Approximate values from a learned model (not simulated directly)

MnCr3O8 (space group No. 8) by ML-r2SCAN+U (remark: without LO-TO splitting) => highest optical phonon frequency at Γ 790 1/cm
La3GeCrS7 (space group P21) by ML-r2SCAN meta-GGA (remark: without LO-TO splitting) => highest optical phonon frequency at Γ 403 1/cm